Machine-learning estimates, not calculations

Cu(111) on BaSO4(100) (baryte structure) by ML-r2SCAN+rVV10 (remark: this method failed a lab check: a work of adhesion's change between two substrates) → work of separation W$_{sep}$ 0.52 J/m²
B1 HoS (100)/rhombohedral RbTbSe$_2$ (10$\bar{1}$4) junction by ML-r2SCAN+rVV10 (remark: this method failed a lab check: work of separation) → work of separation W$_{sep}$ 0.66 J/m²
B35 CoSn (10$\bar{1}$0)/orthorhombic AlInN$_2$ (010) [wurtzite (10-10)] junction by ML-r2SCAN+rVV10 (remark: this method failed a lab check: work of separation) → work of separation W$_{sep}$ 2 J/m²
orthorhombic IrSi (010)/orthorhombic Li$_2$PdO$_2$ (001) junction by ML-r2SCAN+rVV10 (remark: this method failed a lab check: work of separation) → work of separation W$_{sep}$ 0.97 J/m²
orthorhombic SrN$_6$ (011)/rhombohedral NaErS$_2$ (10$\bar{1}$4) junction by ML-r2SCAN+rVV10 → work of separation W$_{sep}$ 0.39 J/m²
F-43m GaP(100) on Cm InGa3N4(010) [wurtzite (11-20)] by ML-r2SCAN+rVV10 → work of separation W$_{sep}$ 1.8 J/m²
PbFCl-type LaSF (001)/orthorhombic FeP$_2$ (101) junction by ML-r2SCAN+rVV10 → work of separation W$_{sep}$ 1.15 J/m²
rhombohedral NaInS$_2$ (10$\bar{1}$4)/cubic AlP (100) junction by ML-r2SCAN+rVV10 → work of separation W$_{sep}$ 1.06 J/m²
body-centered cubic Nb (111)/hexagonal LiO (10$\bar{1}$0) junction by ML-r2SCAN+rVV10 (remark: this method failed a lab check: work of separation) → work of separation W$_{sep}$ 5.47 J/m²
monoclinic TaTe$_2$ (20$\bar{1}$)/trigonal GeO$_2$ (01$\bar{1}$1) junction by ML-r2SCAN+rVV10 (remark: this method failed a lab check: work of separation) → work of separation W$_{sep}$ 0.67 J/m²
Immm RbO(001) on R-3m TlBiS2(0001) by ML-r2SCAN+rVV10 → work of separation W$_{sep}$ 0.42 J/m²
Pt3Sn(111) on MgF2(110) (rutile structure) by ML-r2SCAN+rVV10 (remark: this method failed a lab check: a work of adhesion's change between two substrates) → work of separation W$_{sep}$ 0.52 J/m²
cubic Laves phase NdMg$_2$ (110)/tetragonal Mo$_3$B$_2$ (100) junction by ML-r2SCAN+rVV10 → work of separation W$_{sep}$ 3.32 J/m²
tetragonal CrO$_2$ (100)/L12 ThRh$_3$ (100) junction by ML-r2SCAN+rVV10 → work of separation W$_{sep}$ 2.52 J/m²
orthorhombic Ru$_5$Si$_3$ (100)/cubic ScAl$_3$ (111) junction by ML-r2SCAN+rVV10 → work of separation W$_{sep}$ 4 J/m²
P2/c ZnWO4(010) on Aea2 Si2CN4(100) by ML-r2SCAN+rVV10 → work of separation W$_{sep}$ 1.47 J/m²
cubic PtAl (110)/rhombohedral NiS (02$\bar{2}$1) junction by ML-r2SCAN+rVV10 → work of separation W$_{sep}$ 1.9 J/m²
cubic SiGe (110)/cubic BaF$_2$ (111) junction by ML-r2SCAN+rVV10 → work of separation W$_{sep}$ 0.65 J/m²
Im-3m Mo(110) on Pn-3m Cu2O(110) by ML-r2SCAN+rVV10 (remark: this method failed a lab check: work of separation) → work of separation W$_{sep}$ 2.78 J/m²
hexagonal Ta$_2$GaC (0001)/monoclinic ZnSiO$_3$ (100) junction by ML-r2SCAN+rVV10 (remark: this method failed a lab check: work of separation) → work of separation W$_{sep}$ 2.52 J/m²
orthorhombic Ti$_3$B$_4$ (001)/orthorhombic PtSi (011) junction by ML-r2SCAN+rVV10 → work of separation W$_{sep}$ 3.33 J/m²
cubic ZrRu (111)/orthorhombic CaAg (010) junction by ML-r2SCAN+rVV10 → work of separation W$_{sep}$ 2.49 J/m²
hexagonal close-packed Os (10$\bar{1}$0)/zircon-type TaBO$_4$ (110) junction by ML-r2SCAN+rVV10 (remark: this method failed a lab check: work of separation) → work of separation W$_{sep}$ 1.93 J/m²
C2/c Ta6S(10-1) on Pm-3n W(100) by ML-r2SCAN+rVV10 → work of separation W$_{sep}$ 4.89 J/m²
orthorhombic TiSi (210)/hexagonal close-packed Os (0001) junction by ML-r2SCAN+rVV10 → work of separation W$_{sep}$ 4.56 J/m²
orthorhombic Ir$_3$Si$_4$ (100)/orthorhombic CaNb$_2$O$_4$ (010) junction by ML-r2SCAN+rVV10 (remark: this method failed a lab check: work of separation) → work of separation W$_{sep}$ 1.48 J/m²
hexagonal MoN (10$\bar{1}$0)/rhombohedral ZrCl$_2$ (0001) junction by ML-r2SCAN+rVV10 (remark: this method failed a lab check: work of separation) → work of separation W$_{sep}$ 0.37 J/m²
face-centered cubic Th (100)/hexagonal CdS (10$\bar{1}$0) junction by ML-r2SCAN+rVV10 (remark: this method failed a lab check: work of separation) → work of separation W$_{sep}$ 1.58 J/m²
hexagonal MnSb (10$\bar{1}$0)/rhombohedral KPrS$_2$ (10$\bar{1}$4) junction by ML-r2SCAN+rVV10 (remark: this method failed a lab check: work of separation) → work of separation W$_{sep}$ 0.43 J/m²
I4/mcm W2B(001) on F-43m ZnTe(100) by ML-r2SCAN+rVV10 (remark: this method failed a lab check: work of separation) → work of separation W$_{sep}$ 2.22 J/m²
cubic RuAl (110)/cubic BaF$_2$ (110) junction by ML-r2SCAN+rVV10 (remark: this method failed a lab check: work of separation) → work of separation W$_{sep}$ 0.67 J/m²
cubic TiC (100)/tetragonal Mn$_2$Au (001) junction by ML-r2SCAN+rVV10 → work of separation W$_{sep}$ 2.65 J/m²